Surrogate-model predictions

ML-r2SCAN+rVV10 predicts that P42/mnm IrO2(100) on I-42d AgAlS2(110) (remark: this method failed a lab check: work of separation) has a work of separation per unit area of 1.45 J/m2.
ML-r2SCAN+rVV10 gives a tetragonal Y$_2$BiO$_2$(103)/tetragonal Mo$_2$B(101) stack a work of separation per unit area of 2.23 J/m2.
ML-r2SCAN+rVV10 predicts that a tetragonal CuAu(110)/tetragonal PtS(100) stack (remark: this method failed a lab check: work of separation) has a work of separation per unit area of 2.1 J/m2.
ML-r2SCAN+rVV10 predicts that an orthorhombic Ta$_5$B$_6$(010)/orthorhombic TiSi(001) stack has a work of separation per unit area of 3.87 J/m2.
ML-r2SCAN+rVV10 predicts that a cubic ScPtSb(110)/cubic Rb$_3$AuO(110) stack has a work of separation per unit area of 1 J/m2.
ML-r2SCAN+rVV10 gives Fm-3m Ni(110) on Pm-3m YZn(111) a work of separation per unit area of 3.76 J/m2.
ML-r2SCAN+rVV10 predicts that a cubic Co$_2$MnSi(110)/hexagonal WC(10-10) stack has a work of separation per unit area of 4.34 J/m2.
ML-r2SCAN+rVV10 predicts that a cubic Nb$_3$Pt(111)/bcc V(111) stack has a work of separation per unit area of 5.46 J/m2.
ML-r2SCAN+rVV10 predicts that a hexagonal Y$_5$Ge$_3$(0001)/hexagonal MoS$_2$(0001) stack (remark: this method failed a lab check: work of separation) has a work of separation per unit area of 1.4 J/m2.
ML-r2SCAN+rVV10 gives Fm-3m VN(100) on R-3m CuGaO2(11-20) (remark: this method failed a lab check: work of separation) a work of separation per unit area of 1.38 J/m2.
ML-r2SCAN+rVV10 predicts that a tetragonal Hf$_3$Ge$_2$(110)/tetragonal Nb$_5$Ge$_3$(110) stack has a work of separation per unit area of 4.01 J/m2.
ML-r2SCAN+rVV10 predicts that Fm-3m Th(110) on P6/mmm NdGa2(10-12) has a work of separation per unit area of 2.31 J/m2.
ML-r2SCAN+rVV10 gives the NiAl(110)–ilmenite-structured ZnTiO$_3$(10−14) interface (remark: this method failed a lab check: a work of adhesion's change between two substrates) an interface separation energy of 1.71 J/m2.
ML-r2SCAN+rVV10 predicts that an orthorhombic SrN$_6$(001)/rhombohedral Cs$_2$O(0001) stack has a work of separation per unit area of 0.31 J/m2.
ML-r2SCAN+rVV10 predicts that a CrB-type TaB(111)/orthorhombic Ag$_3$Sn(001) stack has a work of separation per unit area of 2.41 J/m2.
ML-r2SCAN+rVV10 predicts that the Ba(110)–Pd-terminated delafossite-structured PdCoO$_2$(0001) interface (remark: this method has passed no lab check, and failed one on pairs that react) has an interface separation energy of 2.94 J/m2.